Estimates for ideal, clean interfaces

| Formula | Method | Work of separation [J/m²] |
|---|---|---|
| cubic SrMg (110)/cubic CoSi2 (110) interface | ML-predicted r2SCAN+rVV10 | 2.37 |
| L12 NbIr3 (111)/hexagonal Hf (0001) interface | ML-predicted r2SCAN+rVV10 | 5.45 |
| trirutile ZnSb2O6 (100)/orthorhombic RuSb2 (110) interface | ML-predicted r2SCAN+rVV10 | 0.76 |
| tetragonal MoSi2 (001)/bcc V (100) interface | ML-predicted r2SCAN+rVV10 | 4.47 |